the ZrC(001) (rock salt type)/Ga(010) interface was studied in ML-r2SCAN+rVV10 (remark: this method failed a lab check), where its work of separation equals 1.98 J/m².